Machine-learning estimates, not calculations

Task: estimate the ML-estimated r2SCAN meta-GGA result for P interstitial migration in 3C-silicon carbide (q = -1).
Answer: migration barrier 1.61 eV

Q: What does ML-estimated HSE06 hybrid DFT give for Sn interstitial migration in tetragonal zirconia (q = +4)?
A: The migration barrier is 2.67 eV.

Task: estimate the ML-estimated r2SCAN meta-GGA result for Ga interstitial migration in hexagonal lanthanum oxide (q = -1).
Answer: migration barrier 0.84 eV

Q: What does ML-predicted HSE06 hybrid DFT give for Zr interstitial migration in zinc-blende boron arsenide (q = +4)?
A: The migration barrier is 2.85 eV.

Task: estimate the ML-estimated HSE06 hybrid DFT result for Ca migration by the interstitial mechanism in AlAs [F-43m] (zinc-blende, charge +2).
Answer: migration barrier 1.5 eV

Task: estimate the ML-r2SCAN meta-GGA result for Lu interstitial migration in rhombohedral yttrium oxyfluoride (q = +3).
Answer: migration barrier 2.13 eV